Surrogate-model predictions for materials that may not exist:

ML-DFT-HSE06 predicts that the Se vacancy in trigonal Bi₂Be₄Se₉ in #165 (remark: further charges may be stable) has a charge-state transition level (+1/0) referenced to the VBM of 0.52 eV.
ML-DD-RSH-CAM gives a Se dopant on a Sb site in monoclinic TaSbO₄ in #9 (remark: further charges may be stable) a charge-state transition level (+1/0) referenced to the VBM of 2.96 eV.
ML-r²SCAN with HSE06 band edges predicts that an O interstitial in orthorhombic Ca₂MgO₃ in #44 (remark: further charges may be stable) has a charge-state transition level (+1/0) referenced to the VBM of 0.47 eV.
ML-r²SCAN with HSE06 band edges predicts that a Zr dopant on an Al site in rhombohedral CaAl₄ON₄ in #160 (remark: further charges may be stable) has a charge-state transition level (+1/0) referenced to the VBM of 4.08 eV.
ML-r²SCAN with HSE06 band edges predicts that a Dy dopant on a Zn site in trigonal BaZnO₂ (barium zincate) in #152 (remark: further charges may be stable; 4f levels left out) has a charge-state transition level (+1/0) referenced to the VBM of 3.84 eV.
ML-DFT-HSE06 predicts that an Al dopant on a Cd site in orthorhombic Cd₃BaO₄ in #31 (remark: further charges may be stable) has a charge-state transition level (+1/0) referenced to the VBM of 1.72 eV.
ML-DFT-HSE06 predicts that a Sc dopant on a Mg site in B3 magnesium telluride (remark: further charges may be stable) has a charge-state transition level (+1/0) referenced to the VBM of 2.47 eV.
ML-DFT-HSE06 predicts that the Te vacancy in triclinic WTe₂SO₁₂ in #2 (remark: further charges may be stable) has a charge-state transition level (+1/0) referenced to the VBM of 1.44 eV.
ML-r²SCAN with HSE06 band edges gives V on Zn's site in ZnO in F-43m (remark: further charges may be stable) a charge-state transition level (+1/0) referenced to the VBM of 2.47 eV.
ML-DD-RSH-CAM gives As vacancy in SrMg5As4 in P-3m1 (remark: further charges may be stable) a charge-state transition level (+1/0) referenced to the VBM of 1.68 eV.
ML-DD-RSH-CAM predicts that a Mg interstitial in trigonal BaMg₂As₂ in #164 (remark: further charges may be stable) has a charge-state transition level (+1/0) referenced to the VBM of 1.80 eV.
ML-r²SCAN with HSE06 band edges gives the H interstitial in orthorhombic Sr₃MgGe₂ in #72 (remark: further charges may be stable) a charge-state transition level (+1/0) referenced to the VBM of 0.42 eV.
ML-DD-RSH-CAM predicts that F on O's site in Ca3Ga2Si3O12 in Ia-3d (remark: further charges may be stable) has a charge-state transition level (+1/0) referenced to the VBM of 7.26 eV.
ML-DD-RSH-CAM predicts that F on O's site in PaON in C2/m (remark: further charges may be stable) has a charge-state transition level (+1/0) referenced to the VBM of 3.03 eV.
ML-r²SCAN with HSE06 band edges predicts that a Ge dopant on a Ga site in orthorhombic RuGa₂ in #70 (remark: further charges may be stable) has a charge-state transition level (+1/0) referenced to the VBM of 0.56 eV.
ML-r²SCAN with HSE06 band edges gives a W dopant on a Nb site in monoclinic Nb₂O₅ (niobium pentoxide) in #12 (remark: further charges may be stable) a charge-state transition level (+1/0) referenced to the VBM of 3.21 eV.
ML-DFT-HSE06 gives interstitial N in In4P6N12S in I-43m (remark: further charges may be stable) a charge-state transition level (+1/0) referenced to the VBM of 1.07 eV.
ML-DFT-HSE06 gives the H interstitial in monoclinic Rb₄ThMo₄O₁₆ in #15 (remark: further charges may be stable) a charge-state transition level (+1/0) referenced to the VBM of 3.77 eV.
ML-DD-RSH-CAM gives a Nd dopant on a Pd site in monoclinic PdSeO₃ (palladium selenite) in #12 (remark: further charges may be stable; 4f levels left out) a charge-state transition level (+1/0) referenced to the VBM of 2.35 eV.
ML-DD-RSH-CAM gives V on Ge's site in GeS2 in P42/nmc (remark: further charges may be stable) a charge-state transition level (+1/0) referenced to the VBM of 0.16 eV.
ML-DFT-HSE06 predicts that a N dopant on an Au site in monoclinic Ag₂Au₃Sc₅O₁₀ in #12 (remark: further charges may be stable) has a charge-state transition level (+1/0) referenced to the VBM of 0.58 eV.
ML-DFT-HSE06 predicts that a H interstitial in monoclinic C₆H₈AgN₃O₂ in #4 (remark: further charges may be stable) has a charge-state transition level (+1/0) referenced to the VBM of 1.48 eV.
ML-DD-RSH-CAM predicts that the P vacancy in tetragonal SrSnP₂ in #122 (remark: further charges may be stable) has a charge-state transition level (+1/0) referenced to the VBM of 0.81 eV.
ML-DFT-HSE06 predicts that a F dopant on an O site in monoclinic AgC₄O₂Br₂ in #14 (remark: further charges may be stable) has a charge-state transition level (+1/0) referenced to the VBM of 1.27 eV.
ML-DFT-HSE06 predicts that Cl on O's site in Bi2MgO6 in P42/mnm (remark: further charges may be stable) has a charge-state transition level (+1/0) referenced to the VBM of 1.12 eV.
ML-r²SCAN with HSE06 band edges predicts that a Si dopant on a Ga site in orthorhombic MgGa₂O₄ (magnesium gallate) in #74 (remark: further charges may be stable) has a charge-state transition level (+1/0) referenced to the VBM of 4.49 eV.
ML-r²SCAN+rVV10 with HSE06 band edges predicts that a Sm dopant on a Ca site in monoclinic BaCa₅Te₆ in #12 (remark: further charges may be stable; 4f levels left out) has a charge-state transition level (+1/0) referenced to the VBM of 2.21 eV.
ML-DFT-HSE06 gives S on N's site in CdGaON in Pca21 (remark: further charges may be stable) a charge-state transition level (+1/0) referenced to the VBM of 1.64 eV.
ML-DD-RSH-CAM gives a Se dopant on a P site in cubic Mg₃P₂ (magnesium phosphide) in #206 (remark: further charges may be stable) a charge-state transition level (+1/0) referenced to the VBM of 2.51 eV.
ML-r²SCAN with HSE06 band edges gives a Mg dopant on an Y site in cubic Y₃Ga₅O₁₂ (yttrium gallium garnet) in #230 (remark: further charges may be stable) a charge-state transition level (+1/0) referenced to the VBM of 0.55 eV.
ML-DD-RSH-CAM gives a Sb dopant on a Sn site in orthorhombic SnS (tin monosulfide) in #62 (remark: further charges may be stable) a charge-state transition level (+1/0) referenced to the VBM of 1.16 eV.
ML-r²SCAN+rVV10 with HSE06 band edges gives the Si vacancy in tetragonal SiOS in #139 (remark: further charges may be stable) a charge-state transition level (+1/0) referenced to the VBM of 0.91 eV.